Task: estimate the ML model of the study of a defect (r²SCAN, against HSE06's band edges, with one trapped carrier's self-interaction removed) result for Ca on the In site in In₂O₃ (Ia3̄) (remark: further charges may be stable).
Answer: defect's formation energy in mid-gap, under the growth that favours it 1.68 eV

Q: What does ML-r²SCANh give for Cu3SnO4 (C2/m) (remark: without LO-TO splitting)?
A: The top optical phonon is 682 cm⁻¹.